Crystal & Symmetry & System & Method & Remark & Result \\
\hline
BSbTi₂(011̄5) surface & R3̄m & - & ML-PBEsol & - & work function 4.32 eV \\
CNF6 & Pnna & - & ML-r2SCAN+rVV10 & - & predicted band gap 6.67 eV \\
a-Si₀.₁₄As₀.₂₅Sb₀.₁₉Te₀.₀₄Se₀.₃₈ & - & - & an ML model of a learned potential & - & density 4.37 g/cm³ \\
a-In₀.₇₂Zn₀.₁₃Al₀.₀₈Ga₀.₀₇O₁.₄₄ & - & - & ML-r2SCAN+rVV10 & a learned potential made the glass & Young's modulus 109 GPa \\
largely disordered ZnNb deposited on a-ZrO₂, interfacial oxygen 2 nm⁻² & - & - & ML-r2SCAN & a learned potential made the glass & unrelaxed work of separation 3.32 J/m² \\
SrC₂N₄H₂ & C2 & - & ML-r2SCAN & without LO-TO splitting & top optical phonon 3571 cm-1 \\
amorphous silicon magnesium oxynitride (Mg/(Si+Mg) = 0.4, N/(N+O) = 0.26) & - & - & ML-r2SCAN & a learned potential made the glass & predicted gap with tail states 3.42 eV \\
Co-Rh-Bi compound CoRhBi & Cmcm & (010)-oriented surface & ML-r2SCAN & - & surface energy 0.35 J/m2 \\